Machine-learning estimates, not calculations

P6422 TaSi2(10-10) on Im-3m Ta(100)
functional: surrogate r²SCAN+rVV10
work of separation: 4.87 J/m²

hexagonal NbAu2(11-20)/hexagonal Hf5Ge3(0001) interface
functional: surrogate r²SCAN+rVV10
work of separation: 3.51 J/m²

cubic Yb(100)/tetragonal RbAlF4(001) interface
functional: surrogate r²SCAN+rVV10
remark: this method failed a lab check: work of separation
work of separation: 0.16 J/m²

tetragonal Ti5Si4(001)/cubic AuZn(100) interface
functional: surrogate r²SCAN+rVV10
work of separation: 3.01 J/m²

Fd-3m Si(110) on Fm-3m NaCl(110)
functional: surrogate r²SCAN+rVV10
work of separation: 0.62 J/m²

tetragonal Pd4S(110)/tetragonal Ta2B(101) interface
functional: surrogate r²SCAN+rVV10
work of separation: 5.23 J/m²

tetragonal PbTiO3(210)/cubic Si(110) interface
functional: surrogate r²SCAN+rVV10
work of separation: 1.77 J/m²

cubic Ni3Si(111)/hexagonal Li3As(0001) interface
functional: surrogate r²SCAN+rVV10
remark: this method failed a lab check: work of separation
work of separation: 1.31 J/m²

cubic BN(100)/orthorhombic GeS(001) interface
functional: surrogate r²SCAN+rVV10
work of separation: 1.97 J/m²

Fm-3m Ag(110) on I4/mmm SnF4(001)
functional: surrogate r²SCAN+rVV10
remark: this method failed a lab check: work of separation
work of separation: 0.55 J/m²

interface between Rh(111) and rutile-structured MgF2(110)
functional: surrogate r²SCAN+rVV10
remark: this method failed a lab check: a work of adhesion's change between two substrates
work of separation: 0.6 J/m²

cubic NiAl(110)/cubic BP(110) interface
functional: surrogate r²SCAN+rVV10
remark: this method failed a lab check: work of separation
work of separation: 2.12 J/m²

cubic Nb(100)/orthorhombic Pd3B(001) interface
functional: surrogate r²SCAN+rVV10
work of separation: 4.07 J/m²

cubic ZrOS(110)/orthorhombic KO(110) interface
functional: surrogate r²SCAN+rVV10
work of separation: 0.94 J/m²

cubic CuBr(111)A/rhombohedral Al2O3(0001) interface
functional: surrogate r²SCAN+rVV10
work of separation: 0.77 J/m²

cubic HoRh(111)/cubic SrTl(111) interface
functional: surrogate r²SCAN+rVV10
work of separation: 2.27 J/m²